ML estimates (not first-principles results)

Calculations on BP₂H₉C₅NF₄ in Pmmn, orthorhombic with ML-r2SCAN+SOC yield a spin splitting of the valence band of 0.0 meV.

Calculations on ordered Ca₂NI₀.₂Cl₀.₈ in R-3m, rhombohedral with ML-r2SCAN+SOC yield a spin splitting of the valence band of 0.0 meV.

Calculations on Ca₃P₂O₉ in C2, monoclinic with ML-r2SCAN+SOC yield a spin splitting of the valence band of 0.0 meV.

Calculations on LiScPbS3 in P21/m with ML-r2SCAN+SOC yield a spin splitting of the valence band of 0.0 meV.

Calculations on IrPO₄ in P-3m1, trigonal with ML-r2SCAN+SOC yield a spin splitting of the valence band of 0.0 meV.

With ML-r2SCAN+SOC, we obtain for ZnNa₂GeTe₃S in I-42m, tetragonal a spin splitting of the valence band of 14.0 meV.

Calculations on C8H6Cl2Mn2N4 in P21/c with ML-r2SCAN+SOC yield a spin splitting of the valence band of 0.0 meV.

Calculations on CoNaC₄O₄ in P-43m, cubic with ML-r2SCAN+SOC yield a spin splitting of the valence band of 0.0 meV.

With ML-r2SCAN+SOC, we obtain for CH₆INO in Pbcm, orthorhombic a spin splitting of the valence band of 0.0 meV.

With ML-r2SCAN+SOC, we obtain for Na2KGa3F12 in R-3m a spin splitting of the valence band of 0.0 meV.

Calculations on BaSiAs₂ in C2/c, monoclinic with ML-r2SCAN+SOC yield a spin splitting of the valence band of 0.0 meV.

Calculations on Cs2ReO3Br3 in Pnma with ML-r2SCAN+SOC yield a spin splitting of the valence band of 0.0 meV.

With ML-r2SCAN+SOC, we obtain for La₂SbSe₅Br in Pnma, orthorhombic a spin splitting of the valence band of 0.0 meV.

With ML-r2SCAN+SOC, we obtain for AgCd₂ScS₄ (silver cadmium scandium sulfide) in Cm, monoclinic a spin splitting of the valence band of 1.9 meV.

With ML-r2SCAN+SOC, we obtain for ordered Rb₀.₅Na₀.₅MgAs in P4mm, tetragonal a spin splitting of the valence band of 0.0 meV.

With ML-r2SCAN+SOC, we obtain for CsSr₂PaS₅ (cesium strontium protactinium sulfide) in Immm, orthorhombic a spin splitting of the valence band of 0.0 meV.

Calculations on Cs₈N₂₁OH in Pmm2, orthorhombic with ML-r2SCAN+SOC yield a spin splitting of the valence band of 0.0 meV.

Calculations on MgSbSe₂Br in C2/m, monoclinic with ML-r2SCAN+SOC yield a spin splitting of the valence band of 0.0 meV.

Calculations on Ga₂TeGe in I-42d, tetragonal with ML-r2SCAN+SOC yield a spin splitting of the valence band of 0.1 meV.

Calculations on Ti₂CaTeO₈ in C2/m, monoclinic with ML-r2SCAN+SOC yield a spin splitting of the valence band of 0.0 meV.

With ML-r2SCAN+SOC, we obtain for C7H4CaNO2S2 in P21/c a spin splitting of the valence band of 0.0 meV.

With ML-r2SCAN+SOC, we obtain for Cu2CdSiSe4 in Pmn21 a spin splitting of the valence band of 0.1 meV.

With ML-r2SCAN+SOC, we obtain for CaBi2Al2O7 in R32 a spin splitting of the valence band of 8.7 meV.

With ML-r2SCAN+SOC, we obtain for ordered Na₀.₁₂₅Li₀.₈₇₅SrLaSe₃ in P4₂mc, tetragonal a spin splitting of the valence band of 0.0 meV.

Calculations on ordered Fr₂Na₀.₅Li₀.₅SbCl₆ in P-1, triclinic with ML-r2SCAN+SOC yield a spin splitting of the valence band of 0.0 meV.

Calculations on CdSrSbF in P4/nmm, tetragonal with ML-r2SCAN+SOC yield a spin splitting of the valence band of 0.0 meV.

With ML-r2SCAN+SOC, we obtain for Ni₆Ta₂Mo₂O₁₇ (nickel tantalum molybdenum oxide) in R32, rhombohedral a spin splitting of the valence band of 1.7 meV.

Calculations on YNaOTe in P4/nmm with ML-r2SCAN+SOC yield a spin splitting of the valence band of 0.0 meV.

With ML-r2SCAN+SOC, we obtain for SrAuGaSe3 in I-42d a spin splitting of the valence band of 22.0 meV.

With ML-r2SCAN+SOC, we obtain for BaPdF₆ (barium palladium fluoride) in R-3, rhombohedral a spin splitting of the valence band of 0.0 meV.

Calculations on BaGeF₆ in P-1, triclinic with ML-r2SCAN+SOC yield a spin splitting of the valence band of 0.0 meV.

Calculations on AgInSi2As4 in I-4 with ML-r2SCAN+SOC yield a spin splitting of the valence band of 12.1 meV.